Rough figures, taken from calculations and perturbed at random.

According to approximate r2SCAN+rVV10 with HSE06 band edges, the valence band discontinuity ΔE_v (positive if higher in PtTe2) for SnS on PtTe2 (remark: this method failed a lab check: barrier for holes) equals about 0.53 eV.
The approximate r²SCAN energy change on moving the impurity from bulk germanium to the interface for an interstitial H atom at the Si0.5Ge0.5-on-Ge(001) interface (1.55×10¹⁴ per cm²) (remark: the alloy is an ordered stand-in) is -0.13 eV.
The approximate HSE06 with spin–orbit coupling prediction for the valence band discontinuity ΔE_v (positive if higher in In0.125Ga0.875As0.25Sb0.75) of In0.125Ga0.875As0.25Sb0.75/GaSb on GaSb(001) is 0.10 eV.
We report the approximate r2SCAN+rVV10 W_sep for a PtSn2 (110)/ZrSi2 (010) stack as about 1.99 J/m².
For ML BiOI/RhTe2, the approximate r2SCAN+rVV10 unrelaxed work of separation W_sep is about 0.12 J/m².
In the approximate r²SCAN description of Na in an interfacial interstitial site of the Ge-on-Si(111) heterostructure (1.95×10¹⁴ per cm²), the interfacial interstitial energy relative to the main interface site is 0.00 eV.
Question: For Cd in place of Ga or In at the interface of In0.5Ga0.5As on InP(001) (1.43×10¹⁴ per cm²), what is the interfacial segregation energy relative to bulk InP in approximate HSE06? Answer: about -0.21 eV.
As for W migration by the vacancy mechanism in Pt (Fm-3m, fcc, on Pt's site, paired with a vacancy of Pt), the impurity-vacancy binding energy (positive for attraction) with approximate r²SCAN comes out at about 0.10 eV.
In the case of an O monovacancy paired with an O monovacancy in rhombohedral LaAlO3 (R-3c), the pair binding energy ((V_O–V_O)⁰ from V_O⁰ + V_O⁰, positive if bound) from approximate PBE0 is about 0.39 eV.
The conduction band discontinuity ΔE_c (positive if higher in CuAlS2) obtained with approximate r2SCAN+rVV10 with HSE06 band edges for the CuAlS2 (101)/YPtSb (110) heterointerface is 0.68 eV.
Q: What is the approximate HSE06 pair binding energy ((Cd_Ga–In_Ga)⁺¹ from Cd_Ga⁺¹ + In_Ga⁰, positive if bound) for a Cd-on-Ga substitution paired with an In-on-Ga substitution in GaN? A: 0.08 eV.
Property: pair binding energy (neutral defects, positive if bound); system: a Si-on-Y substitution paired with a Zr-on-Y substitution in cubic Y2O3 (Ia-3); approximate HSE06 value: about 1.1 eV.
Property: electron barrier height shift; system: B for Si in plane 1 (site 3, with 4 Ti and 2 Si as neighbours) at a contact of amorphous Ti0.50Si0.50 on Si, sample 14; approximate r2SCAN (VASP, relaxed, k points: 4) value: about 0.28 eV.
For a Sr-on-La substitution paired with a Sr-on-La substitution in rhombohedral LaAlO3, approximate HSE06 gives the metastable (-1/-2) CTL above the VBM as about 0.8 eV.
In this work, the conduction band discontinuity ΔE_c (positive if higher in Gd3NbO7) for the Gd3NbO7 (010)/polar orthorhombic ZrO2 (100) heterointerface (remark: 4f levels left out) at the approximate r2SCAN+rVV10 with HSE06 band edges level is 1.07 eV.
